A machine-learned model estimated all of the following values to approximate the stated functional; they are not calculations or measurements. Some random noise has been added.

When one S atom in place of a host P atom with one Zn atom in place of a host Ga atom as its nearest neighbour in zinc-blende GaP is treated with surrogate HSE06, the binding energy (drop in energy from two distant neutral defects to one neutral pair) is about 2.0 eV.
[surrogate HSE06] The defect-defect binding energy for Cd substituting for Ge with a substitutional Pd atom as its nearest neighbour in Ge (remark: all defects neutral) is 1.06 eV.
In surrogate HSE06, the pairing energy (isolated neutral defects minus neutral pair, positive if bound) associated with a defect pair in germanium with the Fe interstitial next to Hf on the Ge sublattice is 1.1 eV.
In the surrogate r2SCAN description of Au at an interstitial site at the plane of contact between amorphous TaYO4 and Si(001) (remark: an idealized interface; a learned potential made the glass), the segregation energy per atom (most stable interface position minus a position inside the semiconductor) is -1.8 eV.
The surrogate HSE06 value of the pairwise binding energy for MoS2 (P63/mmc) with the Y_Mo substitutional defect sitting right next to a single Li atom replacing Mo (remark: all defects neutral) is 0.4 eV.
We consider substitutional Cu on the Mo site adjacent to one Mo atom adsorbed on the sheet in monolayer MoS2, for which the surrogate HSE06 association energy (energy released on pairing, with all species neutral) is about 5.5 eV.
Next is Ni substituting for Ge adjacent to Sc on the Ge sublattice in SiGe, ordered as zinc blende (the real alloy is random) (remark: all defects neutral), where surrogate HSE06 puts the defect-pair binding energy at 0.7 eV.
Here the solute segregation energy (energy with the dopant at its preferred interface site less that with it in the semiconductor) for an interface between amorphous Ca0.8Ge0.2O1.2 and SiGe(001) containing an interstitial Cl atom (remark: an idealized interface; a learned potential made the glass) is given by surrogate r2SCAN as -5.9 eV.
Surrogate r2SCAN puts the relaxed separation work for the Rh(001)/corundum-type Al2O3(0001) stack with 11.2 atoms/nm² of N between the layers (remark: not checked against measurements) at 0.73 J/m2.
For the Mn_Ge substitutional defect and S on the Si sublattice in adjacent positions in the SiGe, ordered as zinc blende (the real alloy is random) lattice, the surrogate HSE06 pairing energy (isolated neutral defects minus neutral pair, positive if bound) is 2.2 eV.
Our surrogate HSE06 estimate of the pair dissociation energy (energy needed to split the neutral pair into isolated neutral defects) for a vacant In site next to substitutional Sr on the In site in zinc-blende InP is 0.7 eV.
For the interfacial dopant segregation energy of the Ni_i defect at an interface site in the Ti3Rh5/SiGe(110) stack (remark: an idealized interface), surrogate r2SCAN yields -1.16 eV.
In this work, the neutral complex binding energy for a complex of one S atom in an interstitial position and Ag substituting for Ge at nearest-neighbour separation in SiGe (F-43m) at the surrogate HSE06 level is 1.3 eV.
With the surrogate r2SCAN+rVV10 functional, the impurity-modified work of separation for Au(001) on CuAl2-type Ta2B(101) with 3.1e14 S atoms per square centimetre where the two meet (remark: this method has passed no lab check, and failed one on pairs that react) works out to about 2.4 J/m².
Checked the surrogate HSE06 binding energy (drop in energy from two distant neutral defects to one neutral pair) for a pair of adjacent defects in fluorite CeO2 comprising the F-on-O substitution and the Al-on-Ce substitution and got about 1.7 eV.
The predicted binding energy (neutral pair relative to its separate neutral parts, positive if bound) for Cd occupying one Ga site adjacent to the Hf interstitial in wurtzite GaN, using surrogate HSE06, is 3.9 eV.
For the Be_Ge substitutional defect where Ni2Si meets Ge(001) (remark: an idealized interface), surrogate r2SCAN gives the segregation energy (energy change on moving the dopant from inside the semiconductor to its most stable interface site) as about -1.1 eV.
For reference, the surrogate r2SCAN+rVV10 interfacial work of separation (both surfaces relaxed, impurity retained by the one that binds it more strongly) for Mg(0001)/B-ended aluminium diboride-type MgB2(0001) with 1.2e15 Si atoms per square centimetre between film and substrate (remark: this method has passed no lab check, and failed one on pairs that react) is 1.42 J/m2.
